compound & space group & theory & ν$_d$ \\
\hline
Cs₂RbTiF₆ & P1̄ & ML-r²SCAN+U shifted to the HSE06 gap & 71 \\
NaAgSr$_2$Cl$_6$ & R3, rhombohedral & ML-r²SCAN+rVV10 shifted to the HSE06 gap & 46.1 \\
K$_3$Sc(PO$_4$)$_2$ & C2/m, monoclinic & ML-r²SCAN shifted to the HSE06 gap & 59.2 \\
Si$_{16}$H$_{20}$F$_2$CuN$_4$O$_{10}$ & P$\bar{1}$, triclinic & ML-r²SCAN+rVV10 shifted to the HSE06 gap & 39.3 \\